Estimates from a network trained on simulations for known or invented materials (not simulated directly):

[ML-r2SCAN+rVV10 with HSE06 band edges] Pd(NO3)2 (P21/c), Pm on Pd's site (remark: further charges may be stable; 4f levels left out): ε(0/+) − E_v = 1.89 eV